Machine-learning estimates, not calculations

Task: estimate the estimated r2SCAN+rVV10 result for Ca(110) (Fm-3m)/PaAs(100) (Fm-3m).
Answer: work of separation 1.18 J/m²